Approximate values: calculated results with some random noise added.

Entry for Ca on Zr's site next to interstitial F in monoclinic ZrO2 (P21/c) (remark: Ca_Zr–F_i(-1) can rearrange into a lower defect; the host may rearrange around Ca_Zr–F_i(-1); Ca_Zr–F_i can rearrange into a lower defect; the host may rearrange around Ca_Zr(0); the host may rearrange around F_i(0); F_i can rearrange into a lower defect): approximate HSE06 binding energy for neutral defects (energy released on pairing) = about 0.0 eV.
Density functional theory with approximate r2SCAN puts the energy at the top of the highest solute-atom jump for diffusion of Y-site Sc via Y vacancies in YOF (R-3m, rhombohedral, q=-3) at 3.2 eV.
For substitutional S on Ge or Si sites at the Ge/Si(110) interface (1.59 × 10¹⁴ atoms per square centimeter), the energy change on moving the impurity from bulk germanium to the interface at the approximate r2SCAN level of theory is 0.00 eV.
The entry for La_Zr-Ti_Zr in monoclinic ZrO2 records the approximate HSE06 binding energy for neutral defects (energy released on pairing) as about 0.85 eV.
The approximate r2SCAN value of the (-/2-) charge transition level above the VBM for B_Ge-V_Si in zinc-blende Si0.5Ge0.5 (ordered alloy) is about 0.49 eV.
When Cu in Pt at 500 K is treated with approximate r2SCAN, the grain-boundary segregation free energy ΔG_seg is about 0.0 eV.
The approximate HSE06 result for the (0/-) charge transition level above the VBM of Sr on Hf's site next to a vacancy of O in monoclinic HfO2 (P21/c) is about 4.40 eV.
Next is diffusion of W-site In via W vacancies in W, where approximate r2SCAN puts the E_form(vacancy) at about 3.84 eV.
The approximate r2SCAN number for the metastable (3+/2+) charge transition level above the VBM of Zr_Ga-V_O in β-Ga2O3 (C2/m) (remark: Zr_Ga–v_O(+3) has rearranged away from the named sites) is about 2.9 eV.
In the case of Al_Si-V_O in zircon (ZrSiO4), the (0/-) charge transition level above the VBM from approximate PBE0 is 4.28 eV.
Turning to a Σ5(310) Mo GB with O_Mo at the compressed site, the approximate HSE06 (Ansatz, on a learned potential's structure, mesh ang: 24) segregation energy per defect amounts to about -2.90 eV.
What does approximate r2SCAN give for the grain-boundary segregation free energy ΔG_seg of boron in palladium at 450 K? -0.30 eV.
With approximate r²SCAN+rVV10 with HSE06 band edges, the valence band offset Ev(WTeSe) − Ev(MoTeS) for a MoTeS/WTeSe heterobilayer (remark: this method failed a lab check: barrier for holes) is 1.01 eV.
For Ca on Hf's site next to F on O's site in monoclinic HfO2 (P21/c), the relative energy of the most stable configuration found at 4.28 Å separation (q = -1, closest pair set to zero) at the approximate r2SCAN level of theory is about 0.74 eV.
